ML-r²SCAN gives K3LuF6 [C2/m] a total (electronic + ionic) dielectric constant of 6.4.

ML-r²SCAN gives melilite-type Eu2Be2SiO7 a total (electronic + ionic) dielectric constant of 12.

ML-r²SCAN predicts that NdMoO4Br [P-1, No. 2] has a total (electronic + ionic) dielectric constant of 10.

ML-GGA-PBEsol gives Hf7TiO16 [F-43m] a total (electronic + ionic) dielectric constant of 32.

ML-r2SCAN+U, with HSE06's ε∞ predicts that CaCu3Ti4O12 [R3, No. 146] has a total (electronic + ionic) dielectric constant of 83.

ML-r²SCAN predicts that MgSi3Ag6Hg2Se8S4 [P-1] has a total (electronic + ionic) dielectric constant of 13.

ML-r2SCANh predicts that Sr2Hf2HgS7 [P1, No. 1] has a total (electronic + ionic) dielectric constant of 25.

ML-r²SCAN predicts that Nd3InO6 [Pnnm, No. 58] has a total (electronic + ionic) dielectric constant of 19.

ML-r²SCAN predicts that RbAsF6 [P-31c, No. 163] has a total (electronic + ionic) dielectric constant of 4.4.

ML-PBE0 predicts that SrMgF4 [Cmcm, No. 63] has a total (electronic + ionic) dielectric constant of 9.

ML-r2SCAN and PBEsol+U gives Mg2ScCr3Te8 [R-3m, No. 166] a total (electronic + ionic) dielectric constant of 15.

ML-r2SCAN and r2SCAN+rVV10 predicts that BiGaTe [Cm] has a total (electronic + ionic) dielectric constant of 14.

ML-r²SCAN gives Ca6La2GdSb3O18 [C2/c] a total (electronic + ionic) dielectric constant of 20.

ML-r²SCAN predicts that MgGaNOF6 [P-1, No. 2] has a total (electronic + ionic) dielectric constant of 5.3.

ML-r2SCANh gives CuAlSiAs2S [C2221] a total (electronic + ionic) dielectric constant of 10.

ML-r2SCAN+U and HSE06 gives MnGaInF6 [P312, No. 149] a total (electronic + ionic) dielectric constant of 13.

ML-r²SCAN predicts that Fr2ZrTeO6 [R-3] has a total (electronic + ionic) dielectric constant of 16.

ML-r2SCAN+U and HSE06 gives CuTeF6 [Cc, No. 9] a total (electronic + ionic) dielectric constant of 9.

ML-r2SCAN+U and HSE06 gives Cr15PtO38 [P42/m, No. 84] a total (electronic + ionic) dielectric constant of 11.

ML-HSE predicts that Na2Cd3Cl8 [R-3m, No. 166] has a total (electronic + ionic) dielectric constant of 6.4.

ML-PBEsol+U predicts that Er8Ti3SiSe4O16 [P21/c, No. 14] has a total (electronic + ionic) dielectric constant of 23.

ML-r2SCAN+U and HSE06 gives Sr2Co(CO3)F5 [P21/c, No. 14] a total (electronic + ionic) dielectric constant of 8.

ML-r²SCAN gives NdS2 [P21/c, No. 14] a total (electronic + ionic) dielectric constant of 19.

ML-r²SCAN gives Ca6HgBi3As3O19 [P-1, No. 2] a total (electronic + ionic) dielectric constant of 21.